None of the values below was calculated or measured; each is a machine-learned estimate of what the named method would yield. Some random noise has been added.

As for a hafnium vacancy adjacent to the cobalt interstitial (V$_{\mathrm{Hf}}$–Co$_{\mathrm{i}}$) in ordered Hf$_{0.5}$Zr$_{0.5}$O$_{2}$ (Pc, compositionally ordered alloy), the pairing energy (isolated defects minus complex) for neutral pair from neutral constituents with ML-estimated HSE06 comes out at 8.9 eV.
This section concerns a vacancy whose nearest neighbours include three N and one Sn in diamond-cubic Ge (Fd-3m), whose total neutral-cluster binding energy in ML-estimated HSE06 is about 5.5 eV.
Evaluating the pair binding energy (neutral pair from neutral constituents, positive means attraction) for the P-Ru pair (P_Sn–Ruᵢ) in α-tin monoxide (P4/nmm, no. 129) with ML-estimated HSE06 gives 1.3 eV.
What does ML-estimated r²SCAN give for the minimum segregation energy (interface minus semiconductor interior, at the most favourable site) of an interface between Pt2Si (ThH2 type) and SiGe(110) containing an extra fluorine atom between lattice sites (remark: an idealized interface)? 0.0 eV.
With ML-estimated HSE06, the binding energy (positive if they attract) (between neutral defects) for a silver–copper defect pair (Ag_Si–Cu_i) in silicon is 1.16 eV.
Going by ML-estimated r²SCAN, the interfacial segregation energy (energy at the preferred interface site, taking the semiconductor interior as zero) for the TaNi2Ga/Si(110) interface with the scandium interstitial (remark: an idealized interface) should be -2.4 eV.
For reference, the ML-estimated r²SCAN interfacial dopant segregation energy for the boron-on-Si substitution located at the SiGe(110)/ZrGe2 (C49) boundary (remark: an idealized interface) is -0.30 eV.
Using ML-estimated HSE06, we find that the binding energy (positive if they attract) (between neutral defects) for the Zr–Pt complex (Zr(C)–Pt(C)) in cubic diamond (carbon) is 1.0 eV.
Our ML-estimated r²SCAN estimate of the relaxed interfacial work of separation for an overlayer of Al(001) on Al-terminated AlB2(0001) (aluminium diboride structure) with 3.2 atoms of magnesium per square nanometre at the buried interface (remark: not checked against measurements) is about 2.0 J m-2.
The relaxed work of separation for Rh(001) bonded to ScPO4(100) (zircon structure) with 5.3e14 atoms/cm² of sulfur in between (remark: this method failed a lab check: a work of adhesion's change between two substrates), according to ML-estimated r²SCAN+rVV10, is 0.24 J m-2.
Here the impurity-modified work of separation for the RuAl(110)/Mg-terminated KMgF3(001) (cubic perovskite structure) interface with chlorine at 5.3 atoms per nm² (remark: not checked against measurements) is given by ML-estimated r²SCAN as 0.2 J m-2.
Next is the nearest-neighbour configuration of one tellurium atom in place of a host S atom and selenium occupying one S site in 1L-WS2 (remark: all defects neutral), where ML-estimated HSE06 puts the binding energy at 1.0 eV.
With the ML-estimated HSE06 functional, the binding energy (positive if they attract) (between neutral defects) for a complex of Se replacing N and vanadium replacing Al in wurtzite aluminum nitride (P6$_3$mc) works out to -0.10 eV.
Using ML-estimated HSE06, we find that the interstitial trapping energy (energy before capture minus energy after, neutral charge states throughout) for the complex formed when the Ag_i defect joins the vacancy-centred P3V cluster in diamond cubic elemental silicon (Fd-3m, #227) is 4.46 eV.
Next is the Eu/SiGe(100) interface with substitutional boron on the Si site (remark: an idealized interface), where ML-estimated r²SCAN puts the interfacial segregation energy (energy at the preferred interface site, taking the semiconductor interior as zero) at -0.9 eV.
